# Surrogate-model predictions for known or invented materials (not calculations)

trigonal V₆C₅ (0001) on tetragonal HgCdTe₂ (100) [zincblende (110)] was studied in ML-r²SCAN+rVV10 with HSE06 band edges (remark: this method failed a lab check), where its Schottky barrier to the conduction band equals -0.6 eV.

YMo₂N₅ (Pmmn) was studied in ML-r2SCAN meta-GGA, where its Drude plasma frequency equals 2.0 eV.

Within ML-r2SCAN meta-GGA, Nb₅Ta₄Au (P4/mmm) is found to have a Drude plasma frequency of 5.6 eV.

Tl₆Cd₂Br₃F₇ (Pm) was studied in ML-G0W0 with spin-orbit coupling, where its predicted band gap equals 4.0 eV.

Sr₃AsN (P6₃mc) was studied in ML-r²SCAN+rVV10, where its lattice contribution to the thermal conductivity at room temperature (directional average, single isotope per element, r2SCAN + BTE) equals 1.9 W/(m·K).

W₃MoS₈ (P-6m2) was studied in ML-r²SCAN and r²SCAN+rVV10, where its high-frequency dielectric constant equals 11.

Li₂AgNbTe₄ (Fddd) was studied in ML-r²SCAN+rVV10, where its bulk modulus equals 18 GPa.

Within ML-r²SCAN+rVV10 with HSE06 band edges, W(110) on Li2O(110) (antifluorite structure) is found to have a Schottky barrier to the conduction band of 2.9 eV.